Calculated results with some random noise added

monoclinic HfO2 (P21/c), N on O's site next to Nb on Hf's site | approximate hybrid DFT (HSE06) | E_bind (neutral defects, isolated defects minus complex) 2.88 eV
α-GaN, Ge atom occupying a Ga lattice site paired with a Li atom occupying a Ga lattice site (Ge_Ga–Li_Ga) | approximate hybrid DFT (HSE06) | E_bind (neutral defects, isolated defects minus complex) 3.72 eV
hexagonal SiC (P63mc, No. 186), diffusion of interstitial O, 4H, charge state 0 | approximate hybrid DFT (HSE06) | migration barrier within the (0 0 1) plane 3.33 eV
α-Al2O3 (R-3c, No. 167), Ca atom occupying an Al lattice site paired with an Al monovacancy (Ca_Al–V_Al) | approximate hybrid DFT (HSE06) (remark: Ca_Al–v_Al(+1) can rearrange into a lower defect; a lower state of Ca_Al–v_Al(+1) may be missing; Ca_Al–v_Al can rearrange into a lower defect; the host may rearrange around v_Al(+1); v_Al can rearrange into a lower defect) | E_bind ((Ca_Al-V_Al)^{•} from Ca_Al^{×} + V_Al^{•}, isolated defects minus complex) 1.88 eV
diamond cubic Si (Fd-3m), Au on Si's site next to interstitial Cr | approximate hybrid DFT (HSE06) | E_bind (neutral defects, isolated defects minus complex) 1.85 eV
beta-Ga2O3 (C2/m, No. 12), Hf atom occupying a Ga lattice site paired with a Hf atom occupying a Ga lattice site (Hf_Ga–Hf_Ga) | approximate hybrid DFT (HSE06) | E_bind ((Hf_Ga-Hf_Ga)^{••} from Hf_Ga^{•} + Hf_Ga^{•}, isolated defects minus complex) -0.6 eV
beta-Si3N4, Mg atom occupying a Si lattice site paired with a Si-on-N antisite (Mg_Si–Si_N) | approximate hybrid DFT (HSE06) | ε(2-/3-) − Ev 4.39 eV
BAs (F-43m), P migration by the interstitial mechanism, zinc-blende, charge +1 | approximate DFT (r2SCAN) | migration barrier in all three dimensions 1.36 eV
HfZrO4 (Pc), Au migration by the interstitial mechanism, ordered ferroelectric, charge -1 | approximate DFT (r2SCAN) (remark: In r2SCAN a form with the displaced host atom further from the guest, or the host further rearranged, lies up to 0.1 eV below the lowest compact form) | E_mig along [1 0 0] 1.54 eV
α-quartz GeO2, P atom occupying a Ge lattice site (P_Ge) | approximate hybrid DFT (HSE06) (remark: the host may rearrange around P_Ge(-1)) | ε(+/-) − Ev 5.5 eV